Q: What does ML-r2SCAN with HSE06 band edges give for Pr on Pb's site in PbTiO3 [P4mm] (remark: further charges may be stable; 4f levels left out)?
A: The trap level Et − Ev (+/0) is 2.79 eV.

Task: estimate the ML-HSE result for a vacant Ti site in Ti4As2O11 [C2/c] (remark: further charges may be stable).
Answer: trap level Et − Ev (+/0) 0.92 eV